Surrogate-model predictions

A defect pair of a hydrogen interstitial defect and barium substituting for hafnium in Hf1 O2 (space group Pca21, orthorhombic) was studied in surrogate HSE06, where its binding energy of the complex for Ba_Hf (q = 0) + H_i (q = +1) → (Ba_Hf–H_i) (q = +1) (energy cost of separating the pair) equals 0.39 eV.